Estimates for ideal, clean interfaces

ML-estimated r²SCAN+rVV10 predicts that a film of cubic PdCu₃(100) on cubic Nb₃Sn(110) has a work of separation W_sep of 4 J/m².
ML-estimated r²SCAN+rVV10 gives a Pd(111) coating on rock salt-structured SrO(110) (remark: this method failed a lab check: a work of adhesion's change between two substrates) a work of separation W_sep of 1.6 J/m².
ML-estimated r²SCAN+rVV10 gives a Bi(0001) coating on MoSi-terminated A15-structured Mo₃Si(001) (remark: this method has passed no lab check, and failed one on pairs that react) a work of separation W_sep of 1.5 J/m².
ML-estimated r²SCAN+rVV10 gives a film of cubic Fe(100) on rock-salt MgO(100) (remark: this method failed a lab check: work of separation) a work of separation W_sep of 2.3 J/m².
ML-estimated r²SCAN+rVV10 gives Ru(0001) on NiGe(210) (MnP structure) (remark: this method has passed no lab check, and failed one on pairs that react) a work of separation W_sep of 3.4 J/m².
ML-estimated r²SCAN+rVV10 predicts that a film of cubic V₃Ge(111) on hexagonal CaAgP(0001) (remark: this method failed a lab check: work of separation) has a work of separation W_sep of 1.7 J/m².
ML-estimated r²SCAN+rVV10 predicts that a film of fcc Ag(100) on WC-type ZrTe(112̄0) has a work of separation W_sep of 1.4 J/m².
ML-estimated r²SCAN+rVV10 predicts that a film of rhombohedral NiTiO₃(0001) on cubic ScNiBi(110) has a work of separation W_sep of 1.7 J/m².
ML-estimated r²SCAN+rVV10 predicts that a film of cubic Ba₃SnO(110) on tetragonal Ba₄Sb₂O(001) (remark: this method failed a lab check: work of separation) has a work of separation W_sep of 0.6 J/m².
ML-estimated r²SCAN+rVV10 predicts that a film of tetragonal Mo₃B₂(110) on tetragonal MgH₂(100) (remark: this method failed a lab check: work of separation) has a work of separation W_sep of 2.7 J/m².
ML-estimated r²SCAN+rVV10 predicts that a Ti(0001) coating on Ti-terminated 211 MAX-structured Ti₂AlN(0001) (remark: this method has passed no lab check, and failed one on pairs that react) has a work of separation W_sep of 4.6 J/m².
ML-estimated r²SCAN+rVV10 predicts that a film of hexagonal WC(101̄0) on tetragonal WB(001) has a work of separation W_sep of 4.6 J/m².
ML-estimated r²SCAN+rVV10 gives a film of tetragonal Hf₅Te₄(110) on cubic ZrRh₃(100) a work of separation W_sep of 2.7 J/m².
ML-estimated r²SCAN+rVV10 predicts that a film of hexagonal Hf₂S(0001) on orthorhombic Mo₂C(101) has a work of separation W_sep of 5.1 J/m².
ML-estimated r²SCAN+rVV10 predicts that Fm-3m CoSi2(110) on Pnnm Pd2B(010) has a work of separation W_sep of 2.9 J/m².
ML-estimated r²SCAN+rVV10 predicts that Cmcm CrB(021) on P4/mmm MnIr(112) has a work of separation W_sep of 5.2 J/m².
ML-estimated r²SCAN+rVV10 predicts that a La(001) coating on TiO₂(110) (brookite type) (remark: this method failed a lab check: a work of adhesion's change between two substrates) has a work of separation W_sep of 2.2 J/m².
ML-estimated r²SCAN+rVV10 gives a film of cubic FeRh(110) on cubic Mg₃NF₃(100) (remark: this method failed a lab check: work of separation) a work of separation W_sep of 1.8 J/m².
ML-estimated r²SCAN+rVV10 gives a film of tetragonal TaP(001) on cubic TmAu(100) a work of separation W_sep of 3.8 J/m².
ML-estimated r²SCAN+rVV10 gives a film of cubic LaRh₂(111) on cubic Si(100) (remark: this method failed a lab check: work of separation) a work of separation W_sep of 3.3 J/m².
ML-estimated r²SCAN+rVV10 predicts that Pbcn Mo2C(111) on Cmc21 Si2N2O(110) (remark: this method failed a lab check: work of separation) has a work of separation W_sep of 2.3 J/m².
ML-estimated r²SCAN+rVV10 gives a film of hexagonal NaO(101̄0) on cubic Li₂Se(110) a work of separation W_sep of 1.3 J/m².
ML-estimated r²SCAN+rVV10 gives P43212 ZnP2(001) on P63mc ZnO(10-10) a work of separation W_sep of 1.4 J/m².
ML-estimated r²SCAN+rVV10 predicts that a film of trigonal MgO₂H₂(0001) on trigonal CaMg₂N₂(0001) has a work of separation W_sep of 1 J/m².
ML-estimated r²SCAN+rVV10 predicts that a film of fcc Pb(110) on γ′-Cu₃Al(100) has a work of separation W_sep of 1.6 J/m².
ML-estimated r²SCAN+rVV10 predicts that a film of monoclinic TiO(001) on ε-GaSe(0001) (remark: this method failed a lab check: work of separation) has a work of separation W_sep of 0.8 J/m².
ML-estimated r²SCAN+rVV10 gives a film of cubic ScAs(100) on cubic SnTe(111) (remark: this method failed a lab check: work of separation) a work of separation W_sep of 0.5 J/m².
ML-estimated r²SCAN+rVV10 gives I4/mmm TiGa3(112) on P42/mnm TaO2(110) a work of separation W_sep of 1.5 J/m².
ML-estimated r²SCAN+rVV10 gives R-3m GaGeTe(0001) on Fm-3m KI(110) a work of separation W_sep of 0.2 J/m².
ML-estimated r²SCAN+rVV10 predicts that a film of α-Ti₃SiC₂(0001) on γ′-Cu₃Al(100) has a work of separation W_sep of 4.1 J/m².
ML-estimated r²SCAN+rVV10 gives Fm-3m VN(100) on P-4m2 CdZnTe2(100) [zincblende (110)] (remark: this method failed a lab check: work of separation) a work of separation W_sep of 0.5 J/m².
ML-estimated r²SCAN+rVV10 gives a film of cubic TaIr₃(111) on hexagonal SrPd₅(0001) a work of separation W_sep of 4.5 J/m².